Estimates for ideal, clean interfaces

P63/m Nb3S4(11-20) on I4/mmm TiAl3(112) | ML-estimated r2SCAN+rVV10 | work of separation 1.32 J/m^2
Ir(110)/bcc W(111) junction | ML-estimated r2SCAN+rVV10 | work of separation 6.93 J/m^2
Ti₃InN(100)/PtP₂(100) junction | ML-estimated r2SCAN+rVV10 (remark: this method failed a lab check: work of separation) | work of separation 3.66 J/m^2
YB₂(10-11)/TaN(10-11) [P-6m2] junction | ML-estimated r2SCAN+rVV10 | work of separation 2.93 J/m^2
hexagonal NbN(10-11)/CuGaS₂(101) junction | ML-estimated r2SCAN+rVV10 (remark: this method failed a lab check: work of separation) | work of separation 2.28 J/m^2
ScRh₃(111)/orthorhombic BaTiO₃(100) junction | ML-estimated r2SCAN+rVV10 (remark: this method failed a lab check: work of separation) | work of separation 2.05 J/m^2
Pm-3m CoAl(110) on Pmn21 Cu2ZnSiS4(010) | ML-estimated r2SCAN+rVV10 (remark: this method failed a lab check: work of separation) | work of separation 1.2 J/m^2
I4/mmm TiH2(101) on P6/mmm TiB2(10-12) | ML-estimated r2SCAN+rVV10 | work of separation 3.36 J/m^2
TaNi₂(001)/WB₂(0001) junction | ML-estimated r2SCAN+rVV10 | work of separation 5.29 J/m^2
TiTc(110)/HoMg(110) junction | ML-estimated r2SCAN+rVV10 | work of separation 3.09 J/m^2
ZrSi₂(010)/BaMoO₄(001) junction | ML-estimated r2SCAN+rVV10 (remark: this method failed a lab check: work of separation) | work of separation 1.55 J/m^2
Fm-3m Au(110) on P42/mnm V8N(100) | ML-estimated r2SCAN+rVV10 | work of separation 3.9 J/m^2
ZrSe₃(001)/ZnGeAs₂(100) junction | ML-estimated r2SCAN+rVV10 | work of separation 0.21 J/m^2
ScAl₃(110)/CuTe(001) junction | ML-estimated r2SCAN+rVV10 | work of separation 1.08 J/m^2
WC(11-20)/cubic La(100) junction | ML-estimated r2SCAN+rVV10 | work of separation 3.41 J/m^2
Mo(110) on SiO2(001) (α-cristobalite structure) | ML-estimated r2SCAN+rVV10 (remark: this method failed a lab check: a work of adhesion's change between two substrates) | work of separation 2.4 J/m^2
TaS₃(10-2)/Ba₂ZnAs₂(010) junction | ML-estimated r2SCAN+rVV10 (remark: this method failed a lab check: work of separation) | work of separation 0.56 J/m^2
PtTe₂(0001)/YAg(100) junction | ML-estimated r2SCAN+rVV10 | work of separation 2.29 J/m^2
Ti₂AlN(0001)/Hf₂N₂S(0001) junction | ML-estimated r2SCAN+rVV10 (remark: this method failed a lab check: work of separation) | work of separation 3.47 J/m^2
Ni₃Ge(110)/Mo₅Si₃(110) junction | ML-estimated r2SCAN+rVV10 | work of separation 5.3 J/m^2
Fd-3m Ge(111) on P21/m Zn3Mo2O9(001) | ML-estimated r2SCAN+rVV10 | work of separation 1.14 J/m^2
cubic La(100)/MgTe(10-10) junction | ML-estimated r2SCAN+rVV10 (remark: this method failed a lab check: work of separation) | work of separation 1.17 J/m^2
Pnma SrSnO3(001) on Pna21 BiInO3(010) | ML-estimated r2SCAN+rVV10 | work of separation 2.55 J/m^2
HgCdO₂(11-1)/YOF(0001) junction | ML-estimated r2SCAN+rVV10 | work of separation 0.55 J/m^2
LaPb₃(111)/Rb₂PtS₂(011) junction | ML-estimated r2SCAN+rVV10 (remark: this method failed a lab check: work of separation) | work of separation 0.54 J/m^2
In(110)/NdGaO₃(110) junction | ML-estimated r2SCAN+rVV10 (remark: this method failed a lab check: work of separation) | work of separation 0.74 J/m^2
MoSi₂(101)/Bi₂Te₃(0001) junction | ML-estimated r2SCAN+rVV10 (remark: this method failed a lab check: work of separation) | work of separation 0.59 J/m^2
Sr(001) on Hf-terminated HfB₂(0001) (aluminium diboride type) | ML-estimated r2SCAN+rVV10 (remark: this method has passed no lab check, and failed one on pairs that react) | work of separation 1.67 J/m^2
Pm-3m ScAl3(100) on Pnnm CaBr2(110) | ML-estimated r2SCAN+rVV10 (remark: this method failed a lab check: work of separation) | work of separation 0.43 J/m^2
Re(0001) on ZnO(11−20) (wurtzite type) | ML-estimated r2SCAN+rVV10 (remark: this method failed a lab check: a work of adhesion's change between two substrates) | work of separation 2 J/m^2
NiAl(110)/SrNb₄O₆(001) junction | ML-estimated r2SCAN+rVV10 | work of separation 1.53 J/m^2
Ta₃B₂(100)/ZrAl₃(001) junction | ML-estimated r2SCAN+rVV10 | work of separation 3.86 J/m^2